Machine-learning estimates for known or invented materials:

At the ML-r²SCAN+rVV10 level, N-ended ε-TaN-structured TaN(11$\bar{2}$1) with an AgMg(110) overlayer (remark: this method failed a lab check) shows an effective work of adhesion min(W$_{sep}$, 2γ_metal) of 1.9 J m⁻². According to ML-r²SCAN+rVV10, CoSi(110) with a TiN(001) overlayer (remark: this method failed a lab check) has an effective work of adhesion min(W$_{sep}$, 2γ_metal) of 1.7 J m⁻². According to ML-r²SCAN+rVV10, B-ended NbB$_2$(0001) with a Pd(111) overlayer (remark: this method failed a lab check) has an effective work of adhesion min(W$_{sep}$, 2γ_metal) of 3.9 J m⁻². At the ML-r²SCAN+rVV10 level, Os(0001) on Ti-ended Ti2AlC(0001) (211 MAX structure) (remark: this method failed a lab check) shows an effective work of adhesion min(W$_{sep}$, 2γ_metal) of 6 J m⁻².